Crystal & Space group & Case & Method & Remark & Result \\
\hline
MgRuS2 & P-3m1 & (11-20) surface & ML-r2SCAN meta-GGA & - & ionization potential 4.20 eV \\
Ba3V2O9 & C2/c & - & ML-DD-RSH-CAM with spin-orbit coupling & - & predicted band gap 6.18 eV \\
RaDy6MoO13 & #148 & - & ML-r2SCAN meta-GGA & - & static dielectric constant 22.7 \\
amorphous Te$_{79}$Ge$_{13}$S$_{8}$ & - & - & an ML model of a learned potential & - & density 5.32 g/cm³ \\
C14H26CdI2O12 & P-1 & - & ML-r2SCAN+rVV10 & - & bulk modulus 15.9 GPa \\
amorphous C$_{20}$H$_{37}$N$_{23}$Si$_{20}$ (mass density 2.725 g cm⁻³) & - & - & ML-r2SCAN+rVV10 & a learned potential made the glass & formation energy -0.35 eV/atom \\
NEuGe$_{2}$ & Pnma, orthorhombic & - & ML-r2SCAN meta-GGA & - & plasma frequency 1.82 eV \\
Si$_{1-x}$Ge$_{x}$ (x = 0.25)/ZnSe interface, pseudomorphic on Ge(001) & - & - & ML-HSE06 with spin–orbit coupling & this method failed a lab check & electron barrier from the first layer into the second 0.48 eV \\
1L ZrSe$_{2}$ supported on Nb$_{2}$CS$_{2}$ & - & - & ML-r2SCAN+rVV10 with HSE06 band edges & this method failed a lab check & electron barrier 0.74 eV \\
Mo$_{8}$P$_{5}$ contact to ZnO (000$\bar{1}$) & - & - & ML-r2SCAN with HSE06 band edges & this method failed a lab check & electron barrier 0.05 eV \\
body-centered tetragonal indium & - & dilute Cr impurity & ML-r2SCAN meta-GGA & - & heat of solution from its element 0.83 eV \\
FeB$_{4}$ contact to Si (110) & - & - & ML-r2SCAN with HSE06 band edges & this method failed a lab check & electron barrier 0.47 eV \\
film of HfB$_{2}$ (0001) on LiO (0001) & - & - & ML-r2SCAN+rVV10 with HSE06 band edges & this method failed a lab check & electron barrier 3.17 eV \\
Ra2Sr3Mn2PdO11 & R-3m & - & ML-r2SCAN+U & - & hole mass 5.4 m_e \\
monoclinic silver orthovanadate & - & neutral vanadium vacancy, V-rich chemical potentials & ML-r2SCAN meta-GGA & - & formation energy 11.01 eV \\
GaAs (110)/CaI$_{2}$ (0001) junction & - & - & ML-r2SCAN+rVV10 & this method failed a lab check & work of separation 0.19 J/m² \\
ordered CuGaTe$_{1.5}$S$_{0.5}$ & Fmm2, orthorhombic & - & ML-HSE06+D3 & - & formation energy -0.38 eV/atom \\
ordered Mg$_{0.25}$Cd$_{0.25}$Zn$_{0.5}$Se & I$\bar{4}$2m, tetragonal & aluminum substitutional on zinc & ML-r2SCAN+rVV10 with HSE06 band edges & further charges may be stable & transition level above valence band (+1/0) 2.42 eV \\
Na$_{7}$Tm$_{8}$AgF$_{32}$ & P3, trigonal & - & ML-r2SCAN meta-GGA & - & hole mass 39 m_e \\
Ca4Sc9O17 & C2 & - & ML-r2SCAN meta-GGA & - & predicted band gap 0.00 eV \\
Na$_{5}$Nd$_{4}$Si$_{4}$O$_{16}$F & I$\bar{4}$, tetragonal & thulium substitutional on sodium, defect formation energy minimized over growth conditions & ML-r2SCAN with HSE06 band edges & further charges may be stable & formation energy with Fermi level in mid gap -1.02 eV \\
CuBeF$_{4}$ & P321, trigonal & - & ML-r2SCAN+U & without LO-TO splitting & highest zone-center phonon 864 cm-1 \\
Ta2Te3O14 & P21/c & - & ML-r2SCAN meta-GGA & - & formation energy -1.73 eV/atom \\
amorphous Se$_{82}$In$_{10}$Ge$_{8}$ & - & - & ML-r2SCAN+rVV10 & a learned potential made the glass & Young's modulus 16.3 GPa \\